1. La2AgSe(010) surface [Cmcm]: ML-r2SCAN meta-GGA WF 2.6 eV
2. Y3Pt8Si3(112) surface [C2/m]: ML-r2SCAN meta-GGA WF 4.3 eV
3. IrSi2(110) surface [C2/m]: ML-r2SCAN meta-GGA WF 4.9 eV
4. Ir(001) on AlN(11−20) (wurtzite structure): ML-r2SCAN+rVV10 with HSE06 band edges electron barrier height 3.3 eV
5. SbSeS glass (atomic ratio Sb:Se:S = 20:41:39): an ML model of a learned potential volumetric mass density 4.0 g/cm3
6. Cu alloyed with H (T = 800 K): ML-r2SCAN meta-GGA free energy of solute segregation to grain boundaries -0.2 eV
7. RbK2GaO(O2)2 [Cmc2_1]: ML-r2SCAN meta-GGA static ε_r 8
8. Ba3GaN3H2 [P21], (012) surface: ML-r2SCAN+rVV10 VBM depth below vacuum 2.3 eV
9. InSb covered by a-Sc0.6Si0.4O1.03N0.44: ML-r2SCAN with hybrid band edges (remark: a learned potential made the glass; this method failed a lab check) CBM of Sc0.6Si0.4O1.03N0.44 relative to InSb 3.3 eV
10. AlN(0001) with a LaIr5 overlayer: ML-r2SCAN with HSE06 band edges (remark: this method failed a lab check) electron barrier height 3.0 eV
11. LaMg on amorphous ZrO2 with 4.5 O/nm² between them: ML-r2SCAN meta-GGA (remark: a learned potential made the glass) work of separation with slabs frozen at the interface geometry 3.8 J/m^2
12. Ti4Mn2Si5 [Ibam], Si/Mn site exchange, charge: 0: ML-r2SCAN meta-GGA total energy change on exchanging the positions of two nearby atoms 2.1 eV
13. Al–Si–Ta–O glass (25.7 at.% Al, 8.9 at.% Si, 2.6 at.% Ta and 62.8 at.% O): ML-HSE06 hybrid DFT (remark: a learned potential made the glass) predicted E_g (with band tails) 5.3 eV
14. KBa3SbO6 [P-1]: ML-r2SCAN meta-GGA static ε_r 16
15. TaTcS4 [Pm]: ML-r2SCAN+rVV10 predicted band gap 0.5 eV
16. silver tantalate [R3c]: ML-r2SCAN meta-GGA incompressibility 168 GPa
17. CaGe(PO4)2 [C2/m], O self-interstitial (O_i): ML-r2SCAN with HSE06 band edges (remark: further charges may be stable) trap level E_t − E_v (+1/0) 1.6 eV
18. junction between GaSb and Cd0.5Mg0.5S0.5Se0.5, (001) orientation, at the in-plane lattice constant of InP: ML-HSE06 + spin-orbit coupling (remark: this method failed a lab check) VBM of GaSb relative to Cd0.5Mg0.5S0.5Se0.5 2.3 eV
19. yttrium [Im-3m], Sn in dilute solid solution: ML-r2SCAN meta-GGA solution energy E_sol (elemental solute reference) -1.8 eV
20. BaTa2Sb2O9 [Fmm2]: ML-r2SCAN meta-GGA incompressibility 89 GPa
21. La8W7TcO32 [P1]: ML-HSE06 hybrid DFT predicted band gap 1.6 eV
22. Sr2Pd6As [Fm-3m], migration of the As interstitial, path: the easiest: ML-r2SCAN on a learned potential's paths migration barrier 0.8 eV
23. Al–Si–La–O glass (19.4 at.% Al, 10.2 at.% Si, 8.3 at.% La and 62 at.% O): ML-r2SCAN meta-GGA (remark: a learned potential made the glass) static dielectric constant ε_0 10
24. Sc2C3N6 [R-3c], temperature: 300 K: ML-r2SCAN meta-GGA isotopically pure lattice thermal conductivity 5 W/mK
25. trigonal Ta2C(01-11)/cubic Y2O3(110) stack: ML-r2SCAN+rVV10 with HSE06 band edges (remark: this method failed a lab check) electron barrier height 1.5 eV
26. SrLaMnNbO6 [Pc]: ML-r2SCAN+U and HSE06 static ε_r 31
27. Zr42TaZn7Pt8W6 [Pm-3]: ML-r2SCAN meta-GGA modulus of rigidity 49 GPa
28. CuHPaO4 [R-3]: ML-r2SCAN meta-GGA incompressibility 111 GPa
29. Mg6AlGe [P4/mmm]: ML-r2SCAN meta-GGA modulus of rigidity 29 GPa
30. GeAsTe glass (atomic ratio Ge:As:Te = 33:18:49): ML-r2SCAN+rVV10 (remark: a learned potential made the glass) ΔE_form 0.1 eV/atom
31. GeSbSeS glass (atomic ratio Ge:Sb:Se:S = 8:26:9:57): ML-r2SCAN+rVV10 (remark: a learned potential made the glass) ΔE_form -0.2 eV/atom
32. Rb2Ba2Pt2O7 [P-1]: ML-r2SCAN meta-GGA average lattice thermal conductivity κ_L at 300 K without isotope scattering (Boltzmann transport equation, r2SCAN) 1.6 W/mK